Surrogate-model predictions

| Compound | Space group | Case | Method | Result |
|---|---|---|---|---|
| ZnTe (zinc telluride) | F-43m | Pd interstitial migration, zinc-blende, q=0 | ML-predicted r2SCAN | migration barrier 0.39 eV |
| SiC (silicon carbide) | F-43m | Fe interstitial migration, 3C, q=+3 | ML-predicted r2SCAN | migration barrier 2.9 eV |
| beta-silicon nitride | - | S-Sn pair (S_{N}–Sn_{Si}) | surrogate HSE06 | pairing energy (positive if bound) for (S_{N}–Sn_{Si}) (q = -3) formed from S_{N} (q = -1) + Sn_{Si} (q = -2) 0.37 eV |
| Ag (silver) | Fm-3m | vacancy-assisted diffusion of substitutional S on Ag sites, fcc | ML-r2SCAN | migration barrier 0.5 eV |